# Neural-network predictions for possibly hypothetical materials (not first-principles results)

ML-r²SCAN predicts that a HfZr/HfSiO4 gate stack (remark: a learned potential made the glass) has an unrelaxed work of separation of 2.95 J m⁻².